# Approximate values from a learned model for possibly hypothetical materials

GaAs1−xPx (x = 0.25)/AlAs1−xSbx (x = 0.25) heterojunction on GaAs(001) by ML-HSE06 + spin-orbit coupling → estimated energy gap of AlAs0.75Sb0.25 1.39 eV